## F-43m cadmium selenide (110)/P63/mmc InGaO3(11-20) junction
ML-r²SCAN+rVV10 results
remark: this method failed a lab check
work of separation: 0.8 J/m²

## cubic Ni2TaZn(110) surface [Fm-3m]
an ML model of the study of adsorption in HSE06+D4 (starting from r²SCAN's structures) results
adsorption energy of H by HSE06+D4: -1.1 eV

## ZnIn [P63/mmc]
ML-PBEsol results
phonon-limited resistivity at 300 K: 8 μΩ cm

## 1L-MoTe2 in contact with tin(100)
ML-r²SCAN+rVV10 results
unrelaxed work of separation: 0.4 J/m²

## orthorhombic Ba8La2ScGe13Te6 [Cmce]
ML-r²SCAN+rVV10 results
estimated band gap: 0.0 eV

## In2SiTe5 [Cmc21]
ML-r²SCAN+rVV10 results
estimated band gap: 0.8 eV

## KV3O6(TeO3)2 [P63]
ML-r²SCAN results
electron effective mass: 12 electron masses

## amorphous La54Si25W21 oxide
ML-r²SCAN results
remark: a learned potential made the glass
static dielectric constant: 16

## Ba0.5Pb0.5SnO3/PbHfO3 on SrZrO3(001)
an ML model of a dielectric-dependent hybrid+SOC results
remark: this method failed a lab check
hole barrier from the first layer into the second: -0.8 eV

## amorphous Zr54Si30La9Hf7 oxide
ML-r²SCAN+rVV10 results
remark: a learned potential made the glass
Young's modulus: 107 GPa

## YTe on GaN(000-1)
ML-r²SCAN results
interface energy: 0.4 J/m²

## glassy zinc silicon tantalum hafnium oxide (Si/(Zn+Si+Ta+Hf) = 0.28, Ta/(Zn+Si+Ta+Hf) = 0.24, Hf/(Zn+Si+Ta+Hf) = 0.16)
ML-r²SCAN with HSE06's shift results
remark: a learned potential made the glass; this method failed a lab check
estimated Tauc gap: 5.0 eV

## orthorhombic Tc2Co3Al(100) surface [Cmmm]
ML-RPBE results
adsorption energy of OH by RPBE: -0.5 eV

## trigonal Cu2Ga2Te5 [P-3]
ML-r²SCAN+rVV10 results
estimated band gap: 0.0 eV

## monoclinic MgCuBi4O8 [C2/m]
ML-r²SCAN results
remark: without LO-TO splitting
highest zone-center phonon: 615 cm⁻¹

## orthorhombic Y4PtTe(110) surface [Pnma]
ML-r²SCAN results
work function: 3.1 eV

## lanthanum scandate/Y0.5Bi0.5Ga0.75Lu0.25O3 heterojunction on a (001) PbSn0.5Ti0.5O3 substrate
an ML model of a dielectric-dependent hybrid+SOC results
remark: this method failed a lab check
hole barrier from the first layer into the second: -0.9 eV

## Y2Zn3In [Fmmm]
ML-r²SCAN results
bulk modulus: 72 GPa

## orthorhombic InSc2S4 [Cmcm]
ML-r²SCAN results
estimated band gap: 0.0 eV

## lanthanum aluminate (11−20)–rhodium(111) interface
ML-r²SCAN+rVV10 with HSE06 band edges results
electron barrier: 2.0 eV

## cubic ScHf7O16 [Fm-3m], paired Hf-on-Sc and Sc-on-Hf antisites, charge: 0
ML-r²SCAN results
energy to exchange two nearby atoms: -0.1 eV

## amorphous Si62Ta34La4 oxide
ML-r²SCAN results
remark: a learned potential made the glass
formation energy: -3.0 eV/atom

## orthorhombic K2WO4(112) surface [Pnma]
ML-PBEsol results
ionization energy: 6.3 eV

## monoclinic Sc4FeOS6 [Cm], T = 300 K
ML-r²SCAN results
isotopically pure lattice thermal conductivity: 1.9 W/(m K)

## In0.8125Ga0.1875As/Al0.4375Ga0.5625Sb on In0.75Al0.25As(001)
ML-HSE06+SOC results
remark: this method failed a lab check
hole barrier from the first layer into the second: -0.5 eV

## glassy IGZO (In:Zn:Ga = 68:17:15)
ML-r²SCAN with HSE06's shift results
remark: a learned potential made the glass; this method failed a lab check
estimated Tauc gap: 2.1 eV

## tetragonal B3AlP4 [I-42m]
ML-r²SCAN results
mean linear thermal expansion at 300 K: 4 ppm/K

## In0.375Ga0.625As0.8125Sb0.1875/AlAs1−xSbx (x = 0.5625) heterojunction on a (001) Al0.5625Ga0.4375Sb substrate
ML-HSE06+SOC results
remark: this method failed a lab check
hole barrier from the first layer into the second: 0.3 eV

## P4/mmm TiAlN2(001) [rock salt (100)] on Ia-3 AgSbF6(100)
ML-r²SCAN+rVV10 with HSE06 band edges results
remark: this method failed a lab check
electron barrier: 0.1 eV

## rhombohedral Y2Al9Si11Ir6S6 [R-3], neutral aluminum vacancy, Al-rich regime
ML-r²SCAN results
formation energy: 2.2 eV

## monoclinic NaAu2ICl2 [P21/m]
ML-r²SCAN+rVV10 results
hole mass: 1.1 m_e

## Fm-3m potassium bromide (100)/P4mm barium titanate (100) junction
ML-r²SCAN+rVV10 results
remark: this method failed a lab check
work of separation: 0.5 J/m²